{"compound": "VCrWCa", "space_group": "F-43m", "method": "ML-r²SCAN", "degree of spin polarisation at the Fermi energy [%]": -46}
{"compound": "RbRuO(PO4)Cl", "space_group": "I-42d", "method": "ML-r2SCAN+U", "elastic modulus c66 [GPa]": 27.1}
{"compound": "inverse perovskite Sr3GeO", "space_group": "Pnma", "system": "(0 0 1) surface", "method": "ML-r2SCAN+rVV10", "tensile surface stress τ averaged over in-plane directions [N/m]": 0.61}
{"compound": "LaRuIrSi2", "space_group": "P4/nmm", "method": "ML-r²SCAN", "imaginary part of the interband dielectric function at 0.5 eV": 47}
{"compound": "Ba2Zn4GaSn3", "space_group": "P-4m2", "method": "ML-r²SCAN", "volume-specific absorption cross-section σ_abs/V of a small sphere in H₂O (400–700 nm) [μm²/μm³]": 12.1}
{"compound": "ScZr2TaC4", "space_group": "I4/mmm", "method": "ML-r²SCAN", "intensity reflection coefficient at 633 nm [%]": 46.0}
{"compound": "Na(110) bonded to Si2N2O(010)", "method": "ML-r2SCAN+rVV10", "interfacial distance [Å]": 1.50}
{"compound": "Ca2Rh5AlSi2", "space_group": "P4/mbm", "method": "ML-r²SCAN", "ω_p,max [eV]": 4.06}
{"compound": "Ta2TiAl3V7Cd2C6", "space_group": "P21/c", "method": "ML-r²SCAN", "maximum sphere-projected spin moment [μ_B]": 0.33}
{"compound": "BaCa3ZrP2O14", "space_group": "Pm", "method": "ML-r²SCAN", "first-order pressure coefficient of the electronic gap [meV/GPa]": 19}
{"compound": "RbNaTlSb", "space_group": "R3m", "method": "ML-HSE", "predicted minimum direct band gap with spin-orbit coupling [eV]": 0.95}
{"compound": "Sr2Pd2MnSi", "space_group": "P4mm", "method": "ML-r²SCAN", "intensity reflection coefficient at 550 nm [%]": 48.8}
{"compound": "CaPt2Ir3", "space_group": "P6/mmm", "method": "ML-r²SCAN", "imaginary part of the interband dielectric function at 0.5 eV": 94}
{"compound": "Ca6Ta2VAs3O21", "space_group": "Cm", "method": "ML-r²SCAN", "position of the strongest infrared absorption band [1/cm]": 567}
{"compound": "La4NiCo", "space_group": "P21/m", "method": "ML-r²SCAN", "ε_1 at 633 nm": -4.3}
{"compound": "ZrTi2N2", "space_group": "R-3m", "method": "ML-r²SCAN", "plasmonic figure of merit −ε′/ε″ at 633 nm": 0.11}
{"compound": "Ti2Pd2InSb", "space_group": "I-42d", "system": "temperature: 300 K", "method": "ML-r²SCAN", "heat-capacity-weighted mean anharmonic linewidth relative to frequency (%)": 0.53}
{"compound": "BiNiPtO6", "space_group": "P42nm", "method": "ML-r2SCAN+U", "MFA critical temperature T_c [K]": 84}
{"compound": "In3SbSe6", "space_group": "P21/m", "method": "ML-r2SCAN+rVV10 and r2SCAN", "combined IR intensity of all vibrational modes [km/mol]": 3366}
{"compound": "Si0.53Al0.2Zr0.15Ca0.12O1.78 glass", "method": "ML-r2SCAN+rVV10", "remark": "a learned potential made the glass", "mean bond distance [Å]": 1.876}
{"compound": "C4H4O4Ge", "space_group": "P21/c", "method": "ML-r2SCAN+rVV10", "predicted dE_g^dir/d ln V [eV]": 1.13}
{"compound": "Ti2Ta3Zn2", "space_group": "C2/m", "method": "ML-r²SCAN", "mean acoustic wave velocity [km/s]": 2.40}
{"compound": "UCuAs2", "space_group": "P4/nmm", "method": "ML-r²SCAN", "maximum sphere-projected spin moment [μ_B]": 2.22}
{"compound": "FrAcS2", "space_group": "R-3m", "method": "ML-r2SCAN+rVV10 shifted to the HSE06 gap", "coefficient of direct absorption for 589 nm light [per μm]": 0.0}
{"compound": "InIr3Sn2", "space_group": "Cmcm", "method": "ML-r²SCAN", "unscreened plasma energy (minimum over polarisation directions) [eV]": 4.17}
{"compound": "BaGeTePdO8", "space_group": "P-1", "method": "ML-r2SCAN+U shifted to the HSE06 gap", "n (E ∥ c, λ = 589 nm)": 2.04}
{"compound": "TiV6Ru5", "space_group": "Cmmm", "method": "ML-r²SCAN", "imaginary part of the dielectric function at 633 nm": 38.3}
{"compound": "LiBaAsSe3", "space_group": "P-3", "system": "Li antisite on the As site, growth conditions giving the lowest defect formation energy", "method": "ML-r2SCAN with HSE06 band edges", "remark": "further charges may be stable", "energy of formation for net charge 0 with the electron chemical potential at the VBM [eV]": 1.28}
{"compound": "SeGeS2", "space_group": "Pm", "method": "ML-r2SCAN shifted to the HSE06 gap", "birefringence Δn at long wavelengths": 0.43}
{"compound": "Ca3Te4MoPt", "space_group": "C2/m", "method": "ML-r²SCAN", "intensity reflection coefficient at 450 nm [%]": 35.5}
{"compound": "CaPtAs", "space_group": "Cmcm", "method": "ML-r2SCAN+rVV10", "Fermi-level DOS including spin-orbit effects [per eV per atom]": 0.356}
{"compound": "Sr3Ni2Cr7", "space_group": "R-3m", "method": "ML-r²SCAN", "volume-specific absorption cross-section σ_abs/V of a small sphere in H₂O (400–700 nm) [μm²/μm³]": 17.0}